Properties predicted by machine learning for known or invented materials (not first-principles results):

Sc3N6Ga2 [Im-3m, no. 229] was studied in ML-r²SCAN, where its Im ε_inter at ħω = 1.25 eV equals 4.08.
intermetallic Sr3Ag2Al4 [C2/m, no. 12] was studied in ML-r²SCAN, where its visible light transmittance of a 10 nm film equals 35.2 %.
MgAl2GeAs4 [I-4] was studied in ML-HSE06, where its predicted smallest direct gap equals 1.79 eV.
intermetallic LaNiCu11 [C2/m, no. 12] was studied in ML-r²SCAN, where its lowest plasma frequency ω_p equals 3.56 eV.
AgLa2Li4Na3F16 [P-1, no. 2] was studied in ML-r²SCAN, where its average phonon frequency equals 255 cm-1.
Within ML-r²SCAN, intermetallic PdZnAl [I4mm, no. 107] is found to have a lowest plasma frequency ω_p of 6.31 eV.
Within ML-r²SCAN+rVV10 with HSE06 band edges, an I atom occupying a Te lattice site (ITe) in Ga2GeTe [I-42d, no. 122] (at the allowed chemical potentials that minimize its formation energy) (remark: further charges may be stable) is found to have a defect formation energy of the +1 charge state for E_F at the valence band edge of 0.48 eV.
intermetallic YMgNiMn [F-43m, no. 216] was studied in ML-r²SCAN, where its perceptual lightness L* equals 75.8.